A fitted model's guesses for materials that may not exist (not simulated directly):

We ran ML-r2SCAN on AlIrBr$_{6}$ [R-3] and found that its elastic tensor component C$_{12}$ is 11 GPa.
When Dy$_{2}$WS$_{6}$ [C2/c] is calculated with ML-r2SCAN, the elastic tensor component C$_{12}$ is 40 GPa.
When ZrIn$_{4}$Ni$_{2}$AsIr$_{3}$ [Fmmm] is calculated with ML-r2SCAN, the elastic tensor component C$_{12}$ is 104 GPa.
We ran ML-r2SCAN on Tb$_{3}$Ni$_{13}$Pt$_{2}$ [P6/mmm] and found that its elastic tensor component C$_{12}$ is 122 GPa.
When LaAgZnIn [F-43m] is calculated with ML-r2SCAN, the elastic tensor component C$_{12}$ is 55 GPa.
We ran ML-r2SCAN on LaSc2Se4 [P2/m] and found that its elastic tensor component C$_{12}$ is 32 GPa.
We ran ML-r2SCAN on Ce$_{3}$Si$_{4}$ [Cmcm] and found that its elastic tensor component C$_{12}$ is 41 GPa.
We ran ML-r2SCAN+rVV10 on C$_{5}$H$_{4}$ClN$_{3}$O$_{2}$ [Pnma] and found that its elastic tensor component C$_{12}$ is 11 GPa.
We ran ML-r2SCAN on TiCoGa [Cmcm] and found that its elastic tensor component C$_{12}$ is 117 GPa.
We ran ML-r2SCAN on La$_{2}$MgNi$_{4}$Ge$_{3}$ [P-4m2] and found that its elastic tensor component C$_{12}$ is 54 GPa.
We ran ML-r2SCAN+rVV10 on Ce5SeS4 [Immm] and found that its elastic tensor component C$_{12}$ is 24 GPa.
When Cr2Bi3Sb(PO4)6 [P1] is calculated with ML-r2SCAN+U, the elastic tensor component C$_{12}$ is 36 GPa.
We ran ML-r2SCAN on CoPt$_{5}$ [Amm2] and found that its elastic tensor component C$_{12}$ is 180 GPa.
When SrPd$_{2}$Al$_{10}$ [Cmcm] is calculated with ML-r2SCAN, the elastic tensor component C$_{12}$ is 61 GPa.
When HfAlZn$_{5}$Ga$_{2}$Rh$_{5}$ [P3m1] is calculated with ML-r2SCAN, the elastic tensor component C$_{12}$ is 135 GPa.
When PdPt$_{3}$Zn$_{2}$ [P-3m1] is calculated with ML-r2SCAN, the elastic tensor component C$_{12}$ is 163 GPa.
When Cu$_{3}$Nb$_{7}$O$_{19}$ [C2] is calculated with ML-r2SCAN+U and HSE06, the elastic tensor component C$_{12}$ is 133 GPa.
When Pu$_{8}$H$_{9}$BrF$_{3}$NO [P1] is calculated with ML-r2SCAN+rVV10, the elastic tensor component C$_{12}$ is 39 GPa.
We ran ML-r2SCAN on Co$_{2}$Ni$_{5}$ [Cmcm] and found that its elastic tensor component C$_{12}$ is 160 GPa.
We ran ML-r2SCAN on LaCuGe3 [Cmmm] and found that its elastic tensor component C$_{12}$ is 52 GPa.
We ran ML-r2SCAN on HfV$_{4}$CuIr [P6$_{3}$/mmc] and found that its elastic tensor component C$_{12}$ is 137 GPa.
When Al$_{9}$Ir$_{2}$P$_{4}$ [P4/mbm] is calculated with ML-r2SCAN, the elastic tensor component C$_{12}$ is 84 GPa.
When GaAl [Pbcm] is calculated with ML-r2SCAN, the elastic tensor component C$_{12}$ is 60 GPa.
When Zr2In [Pnma] is calculated with ML-r2SCAN, the elastic tensor component C$_{12}$ is 82 GPa.
When Th$_{24}$H$_{16}$Cd$_{2}$N$_{14}$O$_{6}$ [P-1] is calculated with ML-r2SCAN+rVV10, the elastic tensor component C$_{12}$ is 75 GPa.
When SbAsS3 [Cmc21] is calculated with ML-r2SCAN, the elastic tensor component C$_{12}$ is 12 GPa.
We ran ML-r2SCAN on PdCu [Pm-3m] and found that its elastic tensor component C$_{12}$ is 156 GPa.
When Rb4Ga3Si3O12I [P-43n] is calculated with ML-r2SCAN, the elastic tensor component C$_{12}$ is 39 GPa.
When Ba$_{2}$BiIrO$_{6}$ [P-3m1] is calculated with ML-r2SCAN, the elastic tensor component C$_{12}$ is 78 GPa.
When SrY$_{2}$O$_{4}$ [Fd-3m] is calculated with ML-r2SCAN, the elastic tensor component C$_{12}$ is 99 GPa.
When Zn$_{2}$Rh [Cmcm] is calculated with ML-r2SCAN, the elastic tensor component C$_{12}$ is 123 GPa.
We ran ML-r2SCAN on Li$_{3}$ScBi$_{2}$ [P-3m1] and found that its elastic tensor component C$_{12}$ is 21 GPa.